Approximate values from a learned model for possibly hypothetical materials.

Ba5AuAs3 (space group P63/mcm), (10-11) surface; ML-DFT (r2SCAN); VBM depth below vacuum: 2.70 eV
Ba₂CrO₄ (space group No. 139), (001) facet; ML-r2SCAN+U; VBM depth below vacuum: 2.49 eV
BaIn₂O₄ (space group No. 182), (10-10) facet; ML-DFT (r2SCAN); VBM depth below vacuum: 5.05 eV
LaNaSe₂ (space group No. 166), (0001) facet; ML-r2SCAN+rVV10; VBM depth below vacuum: 4.11 eV
AgF₄Li₂ (space group No. 15), (001) facet; ML-DFT (r2SCAN); VBM depth below vacuum: 7.34 eV
Ga3AsSe3 (space group Cm), (101) surface; ML-r2SCAN+rVV10; VBM depth below vacuum: 5.76 eV
BDyO₃ (space group No. 167), (10-14) facet; ML-r2SCAN+rVV10 (remark: 4f levels left out); VBM depth below vacuum: 6.39 eV
Al₂Ba₃InO₈ (space group No. 12), (30-1) facet; ML-DFT (r2SCAN); VBM depth below vacuum: 4.91 eV